A fitted model's guesses for possibly hypothetical materials.

With ML-r2SCAN+rVV10, we obtain for BaLaTeSe in R3m an interband imaginary permittivity ε″ at 1 eV of 2.52.
With ML-DFT-r2SCAN, we obtain for Ca2SiP3 in P-4m2 an interband imaginary permittivity ε″ at 1 eV of 3.46.
Calculations on Eu8CrSe4S3 in R-3m with ML-DFT-r2SCAN yield an interband imaginary permittivity ε″ at 1 eV of 7.2.
Calculations on BaHf2Ga2Fe2Au in Cmcm with ML-DFT-r2SCAN yield an interband imaginary permittivity ε″ at 1 eV of 29.5.
Calculations on Y2Ga2Sb in P4/mbm with ML-DFT-r2SCAN yield an interband imaginary permittivity ε″ at 1 eV of 36.8.
With ML-DFT-r2SCAN, we obtain for TaRuRhGa in I-4m2 an interband imaginary permittivity ε″ at 1 eV of 8.5.
Calculations on CaLaPtSi in R3m with ML-r2SCAN+rVV10 yield an interband imaginary permittivity ε″ at 1 eV of 29.2.
With ML-r2SCAN+rVV10, we obtain for Bi2AsN in R3m an interband imaginary permittivity ε″ at 1 eV of 6.3.
With ML-DFT-r2SCAN, we obtain for Sc2NiSn2 in C2/m an interband imaginary permittivity ε″ at 1 eV of 25.6.
With ML-DFT-r2SCAN, we obtain for SrAu9Al2 in R-3m an interband imaginary permittivity ε″ at 1 eV of 42.9.
Calculations on Ba2MgAg3In4 in P-4m2 with ML-DFT-r2SCAN yield an interband imaginary permittivity ε″ at 1 eV of 25.7.
Calculations on Zr3Pd2Al3 in Immm with ML-DFT-r2SCAN yield an interband imaginary permittivity ε″ at 1 eV of 39.4.